Approximate values: calculated results with some random noise added.

In the approximate HSE06 hybrid DFT description of Ge diffusing interstitially in corundum Al2O3 (net charge +4), the energy barrier for three-dimensional migration is about 3.2 eV.
Q: What is the approximate r2SCAN with HSE06 band edges n-type barrier height for CaPb3 on an O-terminated diamond(111) substrate (remark: this method failed its lab check)? A: 4.49 eV.
Here the conduction band lineup (PtSTe measured from WTe2) for the 2D heterostructure PtSTe/WTe2 is given by approximate r2SCAN+rVV10 with HSE06 band edges as 0.09 eV.
At the approximate r2SCAN (VASP, relaxed) level, the energy change on segregation from the bulk for As for Si in the film (site 13, with 6 Ti and 2 Si as neighbours) at a contact of amorphous Ti0.50Si0.50 on Si, sample 6 is about -0.6 eV.
In the case of the Be-H pair (Be_Ga–H_i) in CuAu-type In0.5Ga0.5As (an ordered alloy), the complex binding energy (EF at midgap, energy cost of separating the pair) from approximate HSE06 hybrid DFT is about 0.58 eV.
For Fm-3m NaF(100) on Pa-3 MgTe2(100), the approximate r2SCAN+rVV10 with HSE06 band edges conduction band lineup (NaF measured from MgTe2) is 4.37 eV.
Question: For H_i at the Si0.5Ge0.5/Si(110) heterointerface (0.6×10¹⁴ per cm²) (remark: the alloy is an ordered stand-in), what is the energy of segregation from the silicon interior to the interface in approximate r2SCAN meta-GGA? Answer: -0.03 eV.
Approximate r2SCAN meta-GGA | Mo migration by the interstitial mechanism in ZrSiO4 (I41/amd, zircon-type, charge +6) | three-dimensional diffusion barrier (upper limit) | about 3.52 eV
For Mn diffusing interstitially in diamond-cubic C (net charge 0, unpaired electrons: 1) (remark: If the spin changes on the way, to 3 unpaired electrons, the barrier in r2SCAN could be as low as 1.38 eV; If the spin changes on the way, to 3 unpaired electrons, the barrier in HSE06 could be as low as 0.82 eV), the energy barrier for three-dimensional migration expected from approximate r2SCAN meta-GGA is about 1.62 eV.
Approximate r2SCAN meta-GGA energy barrier for three-dimensional migration for B migration by the interstitial mechanism in GaAs (F-43m, zinc-blende, charge +1): 1.0 eV.
Approximate r2SCAN+rVV10 with HSE06 band edges valence band lineup (HfSe2 measured from HfSe3) for the 2D heterostructure HfSe3/HfSe2 (remark: this method failed a lab check: barrier for holes): -0.29 eV.
Modelling the N-Ti pair (N_O–Ti_Mg) in MgO (Fm-3m, #225) with approximate r2SCAN meta-GGA, one finds that the minimum energy found with respect to the nearest pair for charge +1 and defect–defect distance 4.7 Å is about 1.50 eV.
The approximate r2SCAN meta-GGA value of the complex binding energy ((F_S-Se_S)^{-} from F_S^{-} + Se_S^{0}, energy cost of separating the pair) for the F-Se pair (F_S–Se_S) in 2H-MoS2 (P63/mmc, #194) (remark: F_S–Se_S(-1) has its parts in two layers) is about -0.14 eV.
The table lists the approximate HSE06 + spin-orbit coupling energy change on segregation from the bulk for the B-for-Si substitution at plane 2, site 1 (4-fold coordinated by Si) in a-Ti0.50Si0.50-on-Si contact sample 22 as -1.03 eV.
We consider the AlAsP (12.5% P)–Al0.25Ga0.75As0.875P0.125 heterointerface, coherently strained to (001)-oriented AlP0.625Sb0.375, for which the approximate HSE06 + spin-orbit coupling valence band lineup (AlAs0.875P0.125 measured from Al0.25Ga0.75As0.875P0.125) is -0.4 eV.
With exchange and correlation described by approximate r2SCAN meta-GGA, the three-dimensional diffusion barrier (upper limit) for Pt diffusing interstitially in rutile TiO2 (doubly positive) is 1.5 eV.
